compound  symmetry  case  method  remark  result
α-In2Se3 monolayer (tetrahedral In down) in contact with Au(100)  -  -  ML-r2SCAN+rVV10 with HSE06 band edges  this method failed a lab check  ΦBn 0.4 eV
ScPS4  C2/m  O(S)  ML-HSE  further charges may be stable  E(0/-) - E_VBM 2.7 eV